Machine-learning estimates, not calculations

| Crystal | Symmetry | Case | Functional | Result |
|---|---|---|---|---|
| 4H-SiC | P63mc | V_Si defect as a nearest neighbour of Cl at a site normally held by Si | surrogate HSE06 | reaction energy gain for Cl_Si(-1) + v_Si(-2) → Cl_Si–v_Si(-3) 1.93 eV |
| monoclinic ZrO2 | P21/c | P on Zr's site next to Si on Zr's site | ML-estimated HSE06 | binding energy (attraction positive) for P_Zr(-1) + Si_Zr(0) → P_Zr–Si_Zr(-1) 0.77 eV |
| α-Al2O3 | - | Cl_O-Si_O complex | ML-estimated HSE06 | binding energy of the complex formed via Cl_O(+1) + Si_O(+6) → Cl_O–Si_O(+7) -1.87 eV |
| β-Ga2O3 | - | single O interstitial next to substitutional Li on the Ga site | estimated HSE06 | charge-conserving binding energy for Li_Ga(+1) + O_i(+1) → Li_Ga–O_i(+2) 1.68 eV |
| ferroelectric orthorhombic HfO2 | - | P_Hf substitutional defect adjacent to the Cu-on-Hf substitution | ML-estimated HSE06 | energy gain upon Cu_Hf(-3) + P_Hf(+1) → Cu_Hf–P_Hf(-2) 1.28 eV |
| diamond cubic Si | - | Au_Si-K_i pair | estimated HSE06 | complex binding energy, Au_Si(0) + K_i(+1) → Au_Si–K_i(+1) 0.3 eV |
| wurtzite GaN | - | Li at an interstitial site in the first coordination shell of an extra Na atom between lattice sites | ML-predicted HSE06 | charge-neutral pair binding energy -0.29 eV |